Estimates, from a fitted model

Each compound, then its ML-estimated polycrystalline bulk modulus [gigapascals]
ordered CuTe0.5S1.5 = 51
GeC = 198
cubic Mn3Cr3N (Fd-3m, No. 227) = 160
SrReH9 = 26.5
Sr2CdSi2O7 = 100
BeCdS2 = 82
WCl = 36.5
Ba2GaO4 = 83
Bi0.02V0.98I2 = 19.2
RbGaSiO4 = 52
ZnSnSe3 = 31.7
Hg0.32Fe0.68Se (F-43m) = 39.0
tetragonal Si0.9Sn0.1 (I-4, No. 82) = 89
La6Mg23 = 38.4
La2FePd9 = 143
InHoO3 = 167